# Approximate values from a learned model for known or invented materials (not first-principles results)

[ML-RPBE] Lu7Zr3Nb3O21 (space group F-43m, no. 216), (1 1 0) slab: RPBE ΔE_ads(*O) = -2.2 eV
[ML-BEEF-vdW, on RPBE's structures] K3Ta2Ge3Sb3S7 (space group P21/m, no. 11), (1 0 1) slab: E_ads of HCOO (BEEF-vdW) = -1.4 eV